Values estimated by a neural network for real and hypothetical materials

Task: estimate the ML-r²SCAN+rVV10 result for OPtSr4Ta (No. 107).
Answer: cohesive energy with spin-orbit coupling 4.4 eV/atom